Estimated by a model fitted to DFT

Crystal	Space group	System	Functional	Result
HfZrO4	Pc	first-neighbour pair formed by the Sc-on-Hf substitution and an empty Zr lattice site, an ordered alloy	ML-predicted HSE06	Fermi-level-dependent binding energy at the conduction band's bottom -0.48 eV
InGaZnO4	P2/m	Al on Ga's site next to Fe on In's site, an ordered alloy	ML-estimated HSE06	charge-conserving binding energy for Al_Ga(0) + Fe_In(0) → Al_Ga–Fe_In(0) -0.03 eV